Neural-network predictions for real and hypothetical materials (not simulated directly)

Zn0.6875Cd0.3125Se/AlAs0.75Sb0.25 on InP(001)
functional: ML-HSE06 with spin–orbit coupling
remark: this method failed a lab check
band offset VBM(Zn0.6875Cd0.3125Se) − VBM(AlAs0.75Sb0.25): -0.8 eV